Estimated by a model fitted to DFT

At the ML-DFT-HSE06 level, Se$_{N}$-Sn$_{Si}$ in β-silicon nitride (space group P6$_{3}$/m, no. 176) (remark: shallow levels aren't counted) shows a transition level above valence band (+1/-1) of 3.19 eV. According to surrogate DFT-HSE06, In$_{W}$-P$_{Se}$ in 2H-tungsten diselenide (remark: shallow levels aren't counted) has a transition level above valence band (0/-1) of 0.36 eV. At the ML-estimated DFT-HSE06 level, N$_{O}$-Y$_{Ga}$ in beta-gallium oxide (remark: shallow levels aren't counted) shows a transition level above valence band (+2/+1) of 1.1 eV. At the estimated DFT-HSE06 level, As on N's site next to Na on Ga's site in wurtzite GaN (space group P63mc) (remark: shallow levels aren't counted) shows a transition level above valence band (+2/+1) of 0.74 eV. According to ML-predicted DFT-HSE06, I on N's site next to Zn on Al's site in wurtzite AlN (space group P63mc) (remark: shallow levels aren't counted) has a transition level above valence band (+1/-1) of 4.92 eV. According to ML-predicted DFT-HSE06, Al$_{Hf}$-B$_{Hf}$ in monoclinic hafnium oxide (remark: shallow levels aren't counted) has a transition level above valence band (0/-2) of 1.51 eV. According to ML-predicted DFT-HSE06, vanadium (V, which isn't a vacancy) on C's site next to interstitial Ni in 4H-SiC (space group P63mc) (remark: shallow levels aren't counted) has a transition level above valence band (+2/+1) of 0.61 eV. At the estimated DFT-HSE06 level, Ga on Al's site next to Sc on Al's site in α-Al2O3 (space group R-3c) (remark: shallow levels aren't counted) shows a transition level above valence band (0/-2) of 7.22 eV. At the ML-predicted DFT-HSE06 level, Hf$_{Mg}$-Fe$_{i}$ in rock-salt magnesium oxide (remark: shallow levels aren't counted) shows a transition level above valence band (+3/+2) of 3.64 eV. At the ML-predicted DFT-HSE06 level, Sb$_{Si}$-Se$_{Si}$ in silicon-I (remark: shallow levels aren't counted) shows a transition level above valence band (+1/0) of 1.02 eV. At the estimated DFT-HSE06 level, Be$_{Si}$-Li$_{Si}$ in α-quartz silica (space group P3$_{2}$21, no. 154) (remark: shallow levels aren't counted) shows a transition level above valence band (-4/-5) of 5.56 eV. According to ML-predicted DFT-HSE06, Na$_{Si}$-O$_{Si}$ in zircon-type ZrSiO$_{4}$ (remark: shallow levels aren't counted) has a transition level above valence band (-4/-5) of 5.58 eV. At the ML-estimated DFT-HSE06 level, W$_{Ge}$-Na$_{i}$ in α-quartz germanium dioxide (space group P3$_{1}$21, no. 152) (remark: shallow levels aren't counted) shows a transition level above valence band (+3/+2) of 2.21 eV. According to estimated DFT-HSE06, Ga$_{O}$-P$_{In}$ in bixbyite indium oxide (space group Ia$\bar{3}$, no. 206) (remark: shallow levels aren't counted) has a transition level above valence band (+7/+5) of 0.69 eV. At the ML-predicted DFT-HSE06 level, Ge on Si's site next to interstitial F in HfSiO4 (space group I41/amd) (remark: shallow levels aren't counted) shows a transition level above valence band (-1/-2) of 6.8 eV. According to estimated DFT-HSE06, Cd on Zr's site next to La on Zr's site in monoclinic ZrO2 (space group P21/c) (remark: shallow levels aren't counted) has a transition level above valence band (+1/0) of 0.34 eV.